Estimates, from a fitted model

For each compound: ML-estimated total thermal conductivity [W/(cm K)]; ML-estimated highest phonon frequency [cm⁻¹]
LiBrO₃: 0.0143 823
GeS0.05Te0.95: 0.0146 173
Li₀.₈₄Ag₀.₁₆InSe₂: 0.0219 335
NaTlBr2: 0.00474 118
HfTi₀.₈₅Ru₀.₁₅O₄: 0.0288 822
CsYH₄: 0.0244 1342
Ge0.85In0.15: 0.183 255
TiPb₂F₈: 0.0085 640
Zr3As2Pd: 0.052 265
HfCoBi: 0.088 213
AgAs₂: 0.0397 245
Sb₂.₇As₁.₃: 0.099 183
Cs5LaAgBr9: 0.00294 173
BaSn₆Zn₁₇Ge₃: 0.119 220
KYbY2W2O11: 0.0267 897
Mg₂GaAgS₄: 0.0158 382
SrAg₂S₂: 0.0108 250
PtSe0.74S1.26 (Pa-3): 0.207 339
IrNdOSe2: 0.0237 461
PrVS₄: 0.0154 470
TlBiSe3: 0.0050 210
EuMnSb: 0.0233 200
Tl₂SnPbS₄: 0.0055 303
In₃SbSe₃: 0.0116 219
Mg₂Ge₀.₁Si₀.₉: 0.0471 286
Mn₀.₃₆Cu₀.₆₄SO₃: 0.0194 1106
In3Ga5S12: 0.0162 403
Mo₁.₉₂Sn₀.₀₈PdS₆: 0.132 482
CeOs4Pt: 0.084 294
Cd₃SbAsS₃: 0.0099 326
BiAsOS₂: 0.0116 602
AgPBrNCl₂: 0.00434 1018